Surrogate-model predictions for possibly hypothetical materials (not simulated directly):

With ML-DFT-r2SCAN, we obtain for arsenic in nickel at 500 K a ΔG_seg (bulk → GB) of -0.6 eV.
With ML-r2SCAN+rVV10, we obtain for a MoC(112̄0)/SnO₂(110) stack, fit 3 (remark: this method failed a lab check) a work of separation (WoS) of 2.2 J/m2.
With ML-G0W0 with spin-orbit coupling, we obtain for InBiO₃ (Pnma) an estimated E_g of 3.7 eV.
With ML-r2SCAN+rVV10, we obtain for In₂₉Ga₆.₃Sn₃.₉O₆₀.₈ glass (remark: a learned potential made the glass) a material density of 6.7 g/cm³.
Calculations on a CoSi₂ contact on AlGaAs₂(001) with ML-DFT-r2SCAN yield a specific interface energy γ_i of 1.6 J/m2.
Calculations on the YAlFe₅Co₃(001) surface (P2/m) with ML-DFT-r2SCAN yield a workfunction of 3.8 eV.
Calculations on amorphous Al60Si27Ti9Hf4 oxide with ML-r2SCAN+rVV10 (remark: a learned potential made the glass) yield a Young modulus of 121 GPa.
Calculations on Si–Y–O–N glass (24.6 at.% Si, 11.6 at.% Y, 58 at.% O and 5.7 at.% N) with ML-DFT-r2SCAN (remark: a learned potential made the glass) yield a per-atom formation energy of -3.0 eV atom⁻¹.
Calculations on Pb substituting for Bi in LaBiCu₂O₂Se₂ (P4mm) with ML-r2SCAN with HSE06 band edges (remark: further charges may be stable) yield a (-/0) acceptor level above the valence band of 0.0 eV.
With ML-DFT-r2SCAN, we obtain for the NaLuSe₂(0001) surface (R3̄m) (from the bulk band edges) an ionization potential (IP) of 3.0 eV.
With ML-r2SCAN with HSE06 band edges, we obtain for a TaNi₂Ga contact on diamond(110) (remark: this method failed a lab check) a Schottky barrier to the conduction band of 4.3 eV.
With ML-r2SCAN+rVV10, we obtain for BiCrSb₁₄Te₂₄ (P2₁) an incompressibility of 27 GPa.